Rough figures, taken from calculations and perturbed at random

According to approximate HSE06, a complex of Si occupying one Al site and substitutional Li on the Al site at nearest-neighbour separation in wurtzite AlN (P63mc) has a binding energy (positive if they attract) (Li_Al(-2) + Si_Al(+1) → Li_Al–Si_Al(-1)) of 1.57 eV.
At the approximate HSE06 level, a W vacancy beside substitutional N on the S sublattice in 2H-WS2 shows a binding energy with the Fermi level at the valence band's top of 0.04 eV.
At the approximate HSE06 level, S replacing an O atom next to Ta substituting for Hf in monoclinic HfO2 (P21/c) (remark: a level of S_O–Ta_Hf may be missing) shows a charge-neutral pair binding energy of 0.59 eV.
According to approximate HSE06, a complex of F at an O site and substitutional Ti on the Hf sublattice in Hf0.5Zr0.5O2 in hafnia's polar orthorhombic form, with Hf and Zr in alternate (001) planes has a charge-neutral pair binding energy of 1.91 eV.
According to approximate HSE06, O on C's site next to S on C's site in 4H-SiC has a binding energy (positive if they attract) (O_C(0) + S_C(+1) → O_C–S_C(+1)) of 1.09 eV.
According to approximate HSE06, the 1NN complex of Ge occupying one C site with Mg substituting for C in diamond has a binding energy for Ge_C(0) + Mg_C(0) → Ge_C–Mg_C(0) of 2.69 eV.
According to approximate HSE06, a nearest-neighbor pair of substitutional Ta on the Zr sublattice and a Ge_Zr substitution in monoclinic ZrO2 (P21/c) (remark: some electrons of Ge_Zr–Ta_Zr(-2) may be the host's own) has a binding energy of the -2 complex of 0.3 eV.
According to approximate HSE06, a nearest-neighbor pair of interstitial H and substitutional S on the O sublattice in alpha-quartz SiO2 (P3221) has a binding energy (positive if they attract) (S_O(0) + H_i(+1) → S_O–H_i(+1)) of 0.53 eV.
According to approximate HSE06, the Zn_Al-Zn_Al complex in sapphire (Al2O3) has a pair binding energy at total charge -1 of 0.55 eV.
According to approximate HSE06, the C_P-P_In complex in zinc-blende InP has a pair binding energy at total charge -1 of 0.41 eV.
According to approximate HSE06, a single Cl atom replacing S with the F-on-S substitution as its nearest neighbour in bulk 2H-MoS2 has a charge-conserving binding energy for Cl_S(0) + F_S(-1) → Cl_S–F_S(-1) of 0.46 eV.
According to approximate HSE06, W at a site normally held by In adjacent to the Ga vacancy in crystalline InGaZnO4, with Ga and Zn ordered in rows (remark: W_In–v_Ga can rearrange into a lower defect; W_In(+3) may not be converged; v_Ga(-2) can rearrange into a lower defect; v_Ga can rearrange into a lower defect) has a defect-pair binding energy for W_In(+3) + v_Ga(-2) → W_In–v_Ga(+1) of 2.03 eV.